Machine-learning estimates, not calculations

Cr(111) [Im-3m] grown on TiRe(111) [Pm-3m] by ML-r2SCAN+rVV10 → work of separation 6.52 J/m²
R-3m BaTiF6(11-20) on Cc Cu2SiS3(010) by ML-r2SCAN+rVV10 → work of separation 0.29 J/m²
film of Pt(001) on TiB(101) by ML-r2SCAN+rVV10 (remark: this method has passed no lab check, and failed one on pairs that react) → work of separation 5.15 J/m²
Fm-3m TbTe(100) on I41/a ZrGeO4(001) by ML-r2SCAN+rVV10 (remark: this method failed a lab check: work of separation) → work of separation 1.18 J/m²
Im-3m Li(110) on I4/mcm Mo5Si3(110) by ML-r2SCAN+rVV10 → work of separation 2.36 J/m²
Cmcm VB(010) on Pnma SrCO3(001) by ML-r2SCAN+rVV10 (remark: this method failed a lab check: work of separation) → work of separation 1.57 J/m²
Fm-3m Pd(110) on P-3m1 ZrTe2(0001) by ML-r2SCAN+rVV10 → work of separation 1.64 J/m²
PdSb2(110) [Pa-3] grown on Nb3B4(001) [Immm] by ML-r2SCAN+rVV10 → work of separation 3.14 J/m²
RbTmS2(10-11) [R-3m] grown on MnTe(10-12) [P63/mmc] by ML-r2SCAN+rVV10 → work of separation 0.53 J/m²
TiSe2(0001) [P-3m1] grown on As2Te3(001) [C2/m] by ML-r2SCAN+rVV10 (remark: this method failed a lab check: work of separation) → work of separation 0.3 J/m²
ScB12(100) [Fm-3m] grown on Ba2ZnBi2(010) [Ibam] by ML-r2SCAN+rVV10 (remark: this method failed a lab check: work of separation) → work of separation 1.32 J/m²
PdCu3(110) [Pm-3m] grown on NiSi(111) [Pnma] by ML-r2SCAN+rVV10 → work of separation 3.81 J/m²